Estimated by a model fitted to DFT

Q: What does surrogate r2SCAN+rVV10 give for orthorhombic Y₄C₅ (010) grown on monoclinic MgV₂O₆ (001) (remark: this method failed a lab check: work of separation)?
A: The work of separation is 2.65 J/m².